Surrogate-model predictions

Al2O3 [C2/m], interstitial Cu diffusion, θ-phase, charge 0 / ML-r2SCAN / rate-limiting migration barrier: 0.17 eV
3C-SiC, Lu_C with a neighbouring V_C, q = +3 / estimated HSE06 / long-range migration barrier: 5.93 eV
HfO2, diffusing Ru interstitials in the +2 charge state, monoclinic / ML-estimated r2SCAN / migration energy: 3.62 eV
Ge [Fd-3m], Ti migration by the interstitial mechanism, diamond-cubic, charge +3 / ML-HSE06 / migration barrier: 1.21 eV
MoS2, interstitial Re in the +3 charge state, bulk 2H / ML-r2SCAN / hopping barrier for long-range diffusion: 1.43 eV
Si2N2O [Cmc21], I_N bound to a nearest-neighbour N vacancy, q = +3, orthorhombic / surrogate r2SCAN / kinetic barrier to long-range diffusion: 4.32 eV
zinc-blende ZnTe, 0 state of Zr_Zn–V_Zn pair / ML-estimated r2SCAN / hopping barrier for long-range diffusion: 1.48 eV
ZnO [P63mc], migration of interstitial Mn, wurtzite, charge +3 / ML-estimated r2SCAN / migration energy: 0.89 eV
CdTe, interstitial N atom in the 0 charge state, zinc-blende / ML-predicted HSE06 / activation energy for migration: 0.9 eV
ZrO2 [P42/nmc], diffusing As interstitials carrying total charge -1, tetragonal / estimated r2SCAN / hopping barrier for long-range diffusion: 0.86 eV
bixbyite Y2O3, vacancy-mediated Mn_Y (V_Y partner) in charge state -3 / surrogate r2SCAN / hopping barrier for long-range diffusion: 2.22 eV
GaP, interstitial Be atom in the +2 charge state, zinc-blende / ML-estimated HSE06 / migration enthalpy: 0.81 eV
GaSb, Si_i(0), zinc-blende / ML-r2SCAN / rate-limiting migration barrier: 0.52 eV
La2O3 [P-3m1], arsenic hopping via vacancies, hexagonal, on O's site, paired with a vacancy of O, charge -1 / ML-HSE06 / diffusion barrier: 3.03 eV
MgO [Fm-3m], arsenic hopping via vacancies, rock-salt, on O's site, paired with a vacancy of O, charge +1 / ML-HSE06 / migration barrier: 3.04 eV
LiTaO3 [R3c], Au migration by the interstitial mechanism, rhombohedral, charge +1 / ML-HSE06 / migration barrier: 1.45 eV
SiGe [F-43m], Ni migration by the interstitial mechanism, ordered zinc-blende, charge 0 / ML-estimated HSE06 / migration energy: 0.43 eV
ZnSe [F-43m], Cr migration by the interstitial mechanism, zinc-blende, charge +2 / ML-HSE06 / hopping barrier for long-range diffusion: 0.73 eV
CaF2, diffusing Au interstitials, q = -1, fluorite-type / ML-estimated r2SCAN / migration energy: 1.06 eV
Si3N4 [P63/m], interstitial I atom carrying total charge +1, β-phase / surrogate r2SCAN / migration barrier: 0.22 eV
C [Fd-3m], Re atom at an interstitial site carrying total charge +1, diamond-cubic / surrogate HSE06 / migration enthalpy: 3.82 eV
Cu2O, interstitial Si with charge -2, cuprite / ML-predicted r2SCAN / energy barrier for diffusion (excluding formation): 0.62 eV
bixbyite Sc2O3, interstitial Sn with charge +4 / estimated r2SCAN / migration barrier: 2.13 eV
Au [Fm-3m], Sn_Au with a neighbouring V_Au, fcc / ML-r2SCAN / migration barrier: 0.53 eV